Output of a DFT surrogate for possibly hypothetical materials (not calculations).

ML-r²SCAN gives Al alloyed with Nb (T = 400 K) an intergranular segregation free energy of -0.4 eV.
ML-r²SCAN gives H in Au at 600 K an intergranular segregation free energy of -0.1 eV.
ML-r²SCAN gives W alloyed with K (T = 550 K) an intergranular segregation free energy of -2.7 eV.
ML-r²SCAN predicts that H dissolved in Co (hcp) at 400 K has an intergranular segregation free energy of -0.2 eV.